These calculated values have been blurred a little, so none is exact

According to approximate HSE06, Hf on Zr's site next to a vacancy of O in monoclinic ZrO2 has a pair binding energy for a Fermi level at the conduction band's bottom of 0.15 eV.